formula & symmetry & system & method & remark & result \\
\hline
BaPd$_{9}$Sn$_{4}$ & I4/mcm, No. 140 & - & ML-r2SCAN meta-GGA & - & formation energy with spin-orbit coupling -0.58 eV/atom \\
CaY$_{3}$Mg$_{12}$Co$_{16}$ & P1, No. 1 & - & ML-r2SCAN meta-GGA & - & hydrostatic bulk modulus 75 GPa \\
Tb3AuGeSe7 & P63 & - & ML-r2SCAN meta-GGA & - & hydrostatic bulk modulus 58 GPa \\
Ta11AlGeB8 & C2/m & - & ML-r2SCAN meta-GGA & - & Debye temperature of the mean phonon frequency 626 K \\
amorphous As18In10Ag4Se68 & - & - & ML-r2SCAN+rVV10 & a learned potential made the glass & mean coordination 2.8 \\
Ca9B10 & P21/m & - & ML-DFT (PBEsol) & - & magnetic moment 0.001 μB per atom \\
CaTbGe$_{3}$ & Pmmn, No. 59 & - & ML-r2SCAN meta-GGA & - & elastic constant (C66) 49.9 GPa \\
Y2ZnSe5 & I4cm & - & ML-r2SCAN+rVV10 & - & vibrational free energy (50 K) 24.4 meV/atom \\
C$_{16}$H$_{16}$N$_{2}$O$_{4}$Zn & P2/c, No. 13 & - & ML-r2SCAN+rVV10 & - & hole density of states mass 8.3 m_e \\
C$_{5}$H$_{9}$N$_{2}$O$_{8}$Pr & C222$_{1}$, No. 20 & - & ML-r2SCAN+rVV10 & - & elastic constant (C13) 31 GPa \\
Y$_{2}$NbZn$_{2}$GaSn & P4/mbm, No. 127 & - & ML-r2SCAN meta-GGA & - & interband ε2 (1.5 eV) 23.6 \\
Gd$_{2}$GeO$_{5}$ & Pnma, No. 62 & temperature: 300 K & ML-r2SCAN meta-GGA & - & tunnelling percent of conductivity 6.9 \\
Y$_{4}$Se$_{3}$S$_{2}$ & C2/m, No. 12 & - & ML-r2SCAN meta-GGA & - & universal anisotropy index 0.88 \\
Y$_{2}$MgZrO$_{6}$ & P2$_{1}$/c, No. 14 & - & ML-r2SCAN shifted to the HSE06 gap & - & Abbe number 44.6 \\
NaCa(NH$_{2}$)$_{3}$ & P2$_{1}$/c, No. 14 & - & ML-r2SCAN meta-GGA & - & vibrational free energy (1000 K) -42 meV/atom \\
TiS$_{2}$(0001)/Ga$_{2}$AsP(112) [zincblende (110)] & - & - & ML-r2SCAN+rVV10 with HSE06 band edges & - & conduction offset (film less substrate) -1.30 eV \\
Zn$_{2}$GaO$_{2}$N & Cmc2$_{1}$, No. 36 & (010)-oriented surface & ML-r2SCAN meta-GGA & - & filled surface states above valence top 0.328 eV \\
CaNb3O8 & Cm & - & ML-r2SCAN meta-GGA & - & elastic constant (C12) 100 GPa \\
NbAuZn & I4mm, No. 107 & - & ML-r2SCAN meta-GGA & - & states at Fermi level with spin-orbit coupling 0.431 per eV per atom \\
VFeSnAsO$_{8}$ & P3m1, No. 156 & - & ML-r2SCAN meta-GGA & - & Curie Weiss temperature -230 K \\
HfTa$_{2}$Ir$_{2}$ & P4/mbm, No. 127 & - & ML-r2SCAN meta-GGA & - & reflectance (450 nm) 52.2 % \\
Pd$_{2}$Rh$_{5}$AgB$_{2}$ & P4/mbm, No. 127 & - & ML-r2SCAN meta-GGA & - & interband ε2 (1.5 eV) 27.4 \\
GaRhF$_{6}$ & C2/m, No. 12 & temperature: 300 K & ML-r2SCAN+rVV10 & - & frequency below which heat is carried (50%) 69.3 cm-1 \\
SrCaZr$_{2}$NiO$_{7}$ & Imm2, No. 44 & - & ML-HSE06 hybrid DFT & - & estimated least direct gap 4.52 eV \\
Sr$_{6}$Mg$_{4}$Ga$_{10}$Co$_{8}$Sn$_{5}$ & I4mm, No. 107 & - & ML-r2SCAN meta-GGA & - & plasmonic quality −ε1/ε2 at 633 nm 0.09 \\
NiRhPt2 & P4/mmm & - & ML-r2SCAN meta-GGA & - & interband ε2 (1.25 eV) 43.3 \\
Re$_{8}$BC & P$\bar{6}$m2, No. 187 & - & ML-r2SCAN meta-GGA & - & magnetic moment 0.000 μB per atom \\
BaCaAu$_{10}$ & Pmmm, No. 47 & - & ML-r2SCAN meta-GGA & - & highest plasma frequency 6.76 eV \\
Ti5TaIn2 & I4/mmm & - & ML-r2SCAN meta-GGA & - & magnetic moment 0.001 μB per atom \\
Sm2Y18Ni3Sn8Au2 & P4/m & - & ML-r2SCAN meta-GGA & probably metallic, and in good metals electrons carry most of the heat & minimum lattice thermal conductivity 0.557 W/(m K) \\
wolframite nickel tungstate & - & - & ML-r2SCAN meta-GGA & - & cohesive energy 6.01 eV/atom \\
VFe4Ga & C2/m & - & ML-r2SCAN meta-GGA & - & lowest plasma frequency 3.29 eV \\